orthorhombic LaNiSn [Pnma, #62] / ML-r²SCAN / N(E$_{F}$): 0.78 per eV per atom